amorphous Mg-Sc-O-N (cation ratio Mg:Sc = 53:47, N/(N+O) = 0.27) / ML-r2SCAN (remark: a learned potential made the glass) / predicted electronic gap counting tail states 2.7 eV